Note: every value here is a machine-learned estimate of the named method's result; none was calculated or measured. Some random noise has been added.

The ML-estimated DFT-r2SCAN data give the dopant segregation energy for Ag at an interstitial site at the boundary between Ge(110) and a film of WSi2 (remark: an idealized interface) as -1.8 eV.
What does ML-estimated DFT-HSE06 give for the E_bind for neutral defects (positive if bound) of a complex of Be at the Ga position and Ca at the Ga position in GaSb-I? 0.65 eV.
The ML-estimated DFT-r2SCAN functional places the segregation energy (energy change on moving the dopant from inside the semiconductor to its most stable interface site) for the Se_Si substitutional defect at the SiGe(110) face beneath a layer of TaB2 (AlB2 type) (remark: an idealized interface) at -2.3 eV.
Next is the O-Cu pair (O_Si–Cu_Si) in elemental silicon-I, where ML-estimated DFT-HSE06 puts the binding energy (positive if they attract) (between neutral defects) at 1.9 eV.
Our ML-estimated DFT-HSE06 estimate of the interstitial binding energy (relative to the existing neutral cluster and a distant neutral interstitial, positive if bound) for an interstitial Na atom trapped by a cluster of four Se substituted next to a vacancy in Ge is about 2.0 eV.
For a magnesium–hydrogen defect pair (Mg_Ge–H_Ge) in zinc-blende SiGe (F4̄3m, cubic, chemically ordered alloy), the pairing energy (positive if bound) for neutral defects expected from ML-estimated DFT-HSE06 is 2.2 eV.
Note that the ML-estimated DFT-r2SCAN relaxed work of separation for K(110) in contact with Co2Si-structured Ni2Si(100) across an interface containing N impurities at 3.9e14 cm⁻² (remark: not checked against measurements) is 1.5 J/m^2.
The ML-estimated r²SCAN+rVV10 functional places the relaxed adhesion energy (work per area to split the interface, minimized over which surface keeps the impurity) for Pt(001) on X1 oxyorthosilicate-structured La2SiO5(100) with a sheet density of 7.6e14 Mg atoms per cm² between them (remark: this method failed a lab check: a work of adhesion's change between two substrates) at 1.85 J/m^2.
[ML-estimated DFT-HSE06] The binding energy (positive if they attract) (between neutral defects) for the complex formed by substitutional Bi on the Al site and substitutional Bi on the N site in AlN is about 0.63 eV.
